These calculated values have been blurred a little, so none is exact

{"formula": "monoclinic HfO2", "case": "interstitial Li and Ba at a site normally held by Hf on neighbouring sites", "xc": "approximate HSE06", "remark": "the host may rearrange around Ba_Hf–Li_i(+1)", "E(+1/-1) − E_VBM [eV]": 1.65}